Q: What does ML-r2SCAN+U and HSE06 give for BaFe₂Sb₂(PO₄)₆ (#14)?
A: The ionic permittivity is 5.2.

Task: estimate the ML-r2SCAN+rVV10 result for Ga2Te2Se (Pnma).
Answer: estimated least direct gap slope with log volume 1.37 eV